Q: What does ML-r2SCAN meta-GGA give for the interface between largely disordered AlPt and Al2O3, with 7 O/nm² at the interface (remark: a learned potential made the glass)?
A: The unrelaxed work of separation is 3.32 J/m².